Crystal; Space group; Functional; Modulus of rigidity (G) [GPa]
GeNi3Al2; P-3m1; ML-r²SCAN; 60
triclinic MoSb3C8N8H20F24; P1; ML-r2SCAN+rVV10; 8.5